Estimated by a model fitted to DFT

Formula; Theory; Remark; Work of separation [J m-2]
F-43m CdS(110)/P43212 Cu2S(101); surrogate r2SCAN+rVV10; -; 0.58
Fm-3m Ag(111)/Pnma SrH2(001); surrogate r2SCAN+rVV10; this method failed a lab check: work of separation; 0.92
P21/m Ta2Se3(10-1)/P63/mmc PdTe(10-10); surrogate r2SCAN+rVV10; -; 0.45
R-3m Bi(0001)/P63/mmc RhTe(10-10); surrogate r2SCAN+rVV10; -; 0.47
P-3m1 TiSe2(0001)/R-3m CdCl2(0001); surrogate r2SCAN+rVV10; this method failed a lab check: work of separation; 0.22
P-3m1 MgBr2(0001) on P21/c LaVO4(010); surrogate r2SCAN+rVV10; -; 0.19
Cmcm ZrSi2(010)/P63/mmc Ta3AlC2(0001); surrogate r2SCAN+rVV10; -; 5.26
Fd-3m ZrW2(100)/Fm-3m Cs2ZrCl6(100); surrogate r2SCAN+rVV10; this method failed a lab check: work of separation; 0.55
Pm-3n Nb3Pt(111)/R-3m Bi4Se3(0001); surrogate r2SCAN+rVV10; -; 3.02
Pm-3n V3Si(111)/Fm-3m Au(111); surrogate r2SCAN+rVV10; -; 3.5
P-6m2 MoP(0001) on I41/amd Sn(101); surrogate r2SCAN+rVV10; -; 4.07
Fd-3m ScNi2(100)/I4/mcm Nb5Si3(100); surrogate r2SCAN+rVV10; -; 4.07
F-43m InAs(111)A/R-3c Cr2O3(0001); surrogate r2SCAN+rVV10; -; 0.98
Pm-3m LaPd3(111)/C2/m Ni3Sn4(001); surrogate r2SCAN+rVV10; -; 2.19
P4/nmm ZrS(001)/I-4 ZnGa2S4(100); surrogate r2SCAN+rVV10; this method failed a lab check: work of separation; 0.8
B2O3(01−11) (trigonal boria structure)/Ca(001) interface; surrogate r2SCAN+rVV10; this method failed a lab check: a work of adhesion's change between two substrates; 0.79
ThO2(111) (fluorite structure)/Sc(0001) interface; surrogate r2SCAN+rVV10; this method failed a lab check: a work of adhesion's change between two substrates; 1.54
Pm-3n V3Ge(111)/Fm-3m CoSi2(111); surrogate r2SCAN+rVV10; -; 4.92
Ta3N5(110) (pseudobrookite structure)/Ta(110) interface; surrogate r2SCAN+rVV10; this method failed its lab check; 3.1
Fm-3m Au(110)/C2/m As2Te3(001); surrogate r2SCAN+rVV10; this method failed a lab check: work of separation; 1.06
P-3m1 Ti2O(01-11)/P4/mmm FePt(001); surrogate r2SCAN+rVV10; -; 4.4
P-6m2 TaN(11-20)/Fm-3m NiSi2(111); surrogate r2SCAN+rVV10; -; 3.02
Fd-3m YIr2(110)/Pm-3n Nb3Au(100); surrogate r2SCAN+rVV10; -; 4.86
Cmcm YGe(001) on P-3c1 Mg4Ta2O9(0001); surrogate r2SCAN+rVV10; this method failed a lab check: work of separation; 0.99
Pnma Ca2Si(001)/P42/m La2Pd2O5(111); surrogate r2SCAN+rVV10; -; 2.64
P-6m2 NbN(10-10)/I4/mcm Zr2Si(001); surrogate r2SCAN+rVV10; -; 4.2
Pnnm RuP2(101)/I-42m Cu2CdGeTe4(001); surrogate r2SCAN+rVV10; -; 1.38
Pnma CoB(110)/I-42m Cu2CdSnS4(001); surrogate r2SCAN+rVV10; this method failed a lab check: work of separation; 1.46
P63/mmc Os(10-10)/P6/mmm ThNi2(10-10); surrogate r2SCAN+rVV10; -; 5.34
Fd-3m ZrMo2(111)/Pm-3m NbRh3(100); surrogate r2SCAN+rVV10; -; 5.35
Pmn21 AgCu2PS4(110)/Pnma SrCO3(001); surrogate r2SCAN+rVV10; -; 0.43
F-43m BAs(110)/Pn-3m Ag2O(110); surrogate r2SCAN+rVV10; -; 1.35